Estimated by a model fitted to DFT

CeO2(110) with a SnO2(110) overlayer was studied in estimated r2SCAN+rVV10, where its work of separation equals 1.3 J/m².
NaF(100) with a Nb(100) overlayer was studied in estimated r2SCAN+rVV10 (remark: this method failed a lab check: work of separation), where its work of separation equals 1.05 J/m².
Be(0001) with a V3Sn(100) overlayer was studied in estimated r2SCAN+rVV10, where its work of separation equals 2.88 J/m².
P213 CoSi(110) on Fm-3m YB12(110) was studied in estimated r2SCAN+rVV10, where its work of separation equals 3.07 J/m².
SnTe(110) with a SrBi2O4(100) overlayer was studied in estimated r2SCAN+rVV10, where its work of separation equals 0.37 J/m².
P63/mmc NiSb(0001) on Fd-3m C(111) was studied in estimated r2SCAN+rVV10 (remark: this method failed a lab check: work of separation), where its work of separation equals 4.21 J/m².
Within estimated r2SCAN+rVV10, P63/mmc C(0001) on P-3m1 SrZn2As2(0001) (remark: this method failed a lab check: work of separation) is found to have a work of separation of 0.33 J/m².
Within estimated r2SCAN+rVV10, YZn(110) with a Be(10-11) overlayer is found to have a work of separation of 2.62 J/m².
ZnF2(100) with a MoSi2(110) overlayer was studied in estimated r2SCAN+rVV10 (remark: this method failed a lab check: work of separation), where its work of separation equals 0.71 J/m².
Cu(110) with a CoGa3(100) overlayer was studied in estimated r2SCAN+rVV10, where its work of separation equals 2.75 J/m².
Pnma NiSi(011) on Pmc21 ScAlN2(010) [wurtzite (10-10)] was studied in estimated r2SCAN+rVV10 (remark: this method failed a lab check: work of separation), where its work of separation equals 3.52 J/m².
the interface between Ru(0001) and tetragonal zirconia-type HfO2(101) was studied in estimated r2SCAN+rVV10 (remark: this method failed a lab check: a work of adhesion's change between two substrates), where its work of separation equals 1.68 J/m².
Al(111) with a SrRuO3(100) overlayer was studied in estimated r2SCAN+rVV10, where its work of separation equals 2.54 J/m².
Im-3m Ta(110) on I41/amd ScVO4(110) was studied in estimated r2SCAN+rVV10 (remark: this method failed a lab check: work of separation), where its work of separation equals 2.49 J/m².
PdGa(100) with an Au(110) overlayer was studied in estimated r2SCAN+rVV10, where its work of separation equals 2.36 J/m².
Within estimated r2SCAN+rVV10, Pbcn FeAl3Si2(001) on F-43m TiNiSn(110) (remark: this method failed a lab check: work of separation) is found to have a work of separation of 2.9 J/m².